ML estimates for materials that may not exist (not simulated directly).

Calculations on FeTe12Mo2W3 (Cm) with ML-DFT (r2SCAN) yield a high-frequency dielectric constant of 16.3.

With ML-hybrid DFT (HSE06), we obtain for BaNb2CdSi2O11 (R-3) a high-frequency dielectric constant of 3.66.

With ML-hybrid DFT (HSE06), we obtain for Ag2CaI4 (P1) a high-frequency dielectric constant of 3.97.

With ML-r2SCANh, we obtain for Ba3Lu2O6 (I4/mmm) a high-frequency dielectric constant of 3.75.